# Output of a DFT surrogate for materials that may not exist (not simulated directly)

* PdSb2 on ZnO(000-1): ML-r2SCAN with HSE06 band edges (remark: this method failed a lab check) electron barrier height 0.82 eV
* V3Si contact to 6H-SiC(000-1): ML-r2SCAN with HSE06 band edges (remark: this method failed a lab check) electron barrier height 1.05 eV
* NbNi3 contact to InGaAs2(110): ML-r2SCAN with HSE06 band edges (remark: this method failed a lab check) electron barrier height -0.12 eV
* NiSb on SiGe(001): ML-r2SCAN with HSE06 band edges (remark: this method failed a lab check) electron barrier height 0.75 eV
* RhSn on 4H-SiC(000-1): ML-r2SCAN with HSE06 band edges (remark: this method failed a lab check) electron barrier height 1.32 eV
* Ti2Ga3 contact to Si(001), with Ag segregation: ML-r2SCAN with HSE06 band edges (remark: this method failed a lab check) electron barrier height 0.36 eV
* Rh2Ge contact to CdS(10-10): ML-r2SCAN with HSE06 band edges (remark: this method failed a lab check) electron barrier height 0.36 eV
* ScRh3 contact to β-Ga2O3(010): ML-r2SCAN with HSE06 band edges (remark: this method failed a lab check) electron barrier height 0.25 eV
* Ta5Si3 contact to Ga2AsP(001): ML-r2SCAN with HSE06 band edges (remark: this method failed a lab check) electron barrier height 1.02 eV
* YIn contact to ZnSe(001): ML-r2SCAN with HSE06 band edges (remark: this method failed a lab check) electron barrier height 0.44 eV
* HfW2 on Si(001), with segregated Zr: ML-r2SCAN with HSE06 band edges (remark: this method failed a lab check) electron barrier height 0.31 eV
* TaPt3 contact to In2AsP(001): ML-r2SCAN with HSE06 band edges (remark: this method failed a lab check) electron barrier height 0.05 eV
* Mo3S4 on 6H-SiC(000-1): ML-r2SCAN with HSE06 band edges (remark: this method failed a lab check) electron barrier height 1.39 eV
* VH2 contact to Si(001), with B segregation: ML-r2SCAN with HSE06 band edges (remark: this method failed a lab check) electron barrier height 0.48 eV
* LuSi on c-BN(001): ML-r2SCAN with HSE06 band edges (remark: this method failed a lab check) electron barrier height 3.42 eV
* YIn on Si(001): ML-r2SCAN with HSE06 band edges (remark: this method failed a lab check) electron barrier height 0.13 eV
* Ti2Pd3 contact to ZnO(0001): ML-r2SCAN with HSE06 band edges (remark: this method failed a lab check) electron barrier height -0.71 eV
* TiCu2Al contact to Cd2SeTe(001): ML-r2SCAN with HSE06 band edges (remark: this method failed a lab check) electron barrier height -0.08 eV
* Au3Zn contact to AlN(10-10): ML-r2SCAN with HSE06 band edges (remark: this method failed a lab check) electron barrier height 2.94 eV
* CrSi on Si(110): ML-r2SCAN with HSE06 band edges (remark: this method failed a lab check) electron barrier height 0.49 eV
* Yb contact to 3C-SiC(110): ML-r2SCAN with HSE06 band edges (remark: this method failed a lab check) electron barrier height 0.70 eV
* Zr2Cu contact to β-Ga2O3(010): ML-r2SCAN with HSE06 band edges (remark: this method failed a lab check) electron barrier height 0.13 eV
* HfNi2Si2 contact to AlGaN2(000-1): ML-r2SCAN with HSE06 band edges (remark: this method failed a lab check) electron barrier height 1.05 eV
* α-FeSi2 contact to AlN(0001): ML-r2SCAN with HSE06 band edges (remark: this method failed a lab check) electron barrier height 2.43 eV
* Ti2Ga contact to ZnO(0001): ML-r2SCAN with HSE06 band edges (remark: this method failed a lab check) electron barrier height -0.71 eV
* Ti3Pd5 on GaAs(110): ML-r2SCAN with HSE06 band edges (remark: this method failed a lab check) electron barrier height 0.54 eV
* LaNi3 contact to SiGe(001): ML-r2SCAN with HSE06 band edges (remark: this method failed a lab check) electron barrier height 0.45 eV
* TiAl contact to BP(110): ML-r2SCAN with HSE06 band edges (remark: this method failed a lab check) electron barrier height 1.13 eV
* PtBi on Si(001): ML-r2SCAN with HSE06 band edges (remark: this method failed a lab check) electron barrier height 0.69 eV
* ZrRu on InP(110): ML-r2SCAN with HSE06 band edges (remark: this method failed a lab check) electron barrier height 0.26 eV
* WC contact to GaN(0001): ML-r2SCAN with HSE06 band edges (remark: this method failed a lab check) electron barrier height 0.87 eV
* Ca3Au contact to c-BN(001): ML-r2SCAN with HSE06 band edges (remark: this method failed a lab check) electron barrier height 3.22 eV